Crystal & Space group & Case & Theory & Remark & Result \\
\hline
ordered As0.75P2.25Au & I-42d & Au_As + As_Au antisite pair, charge: 0 & ML-DFT-r2SCAN & - & total energy change on exchanging the positions of two nearby atoms 1.3 eV \\
Ca1 O4 W2 & Fd-3m & - & ML-PBEsol+U & - & ε(0) 10 \\
Hg7 Na1 & P-6m2 & - & ML-DFT-PBEsol & - & room-temperature resistivity 34 uOhm cm \\
Ti2AlN/H-terminated diamond (111) interface & - & - & ML-r2SCAN with HSE06 band edges & this method failed a lab check & Ec − EF at the interface 4.7 eV \\
LaScGaN3 & Cc & - & ML-DFT-HSE06 & - & clamped-ion dielectric permittivity ε(∞) 6.2 \\
Ca2GaRuO6 & Pc & - & ML-DFT-r2SCAN & - & effective mass of holes 6 mₑ \\
TiAl(101) on SnO2-ended BaSnO3(001) (cubic perovskite structure) & - & - & ML-r2SCAN+rVV10 with HSE06 band edges & - & Ec − EF at the interface -0.7 eV \\
Ru & P63/mmc & dilute Ge solute & ML-DFT-r2SCAN & - & enthalpy of solution from the pure element 0.2 eV \\
Cu4 Mn1 Pt5 & P4/mmm & - & ML-DFT-r2SCAN & - & E_f -0.3 eV per atom \\
Sr2MgWO6 & C2/m & neutral O vacancy, O-rich & ML-DFT-r2SCAN & - & energy of formation 6.2 eV \\
Cu1 O8 P2 Ti1(2 2 1) surface & P2_1/m & from the bulk band edges & ML-DFT-HSE06 & - & ionization potential (IP) 9.1 eV \\
amorphous Ta67Sc33 oxide & - & - & ML-r2SCAN+rVV10 & a learned potential made the glass & material density 6.9 g/cm3 \\